ML estimates for materials that may not exist (not simulated directly):

BaGa3 [#12]
functional: ML-r2SCAN meta-GGA
ΔEf: -0.49 eV/atom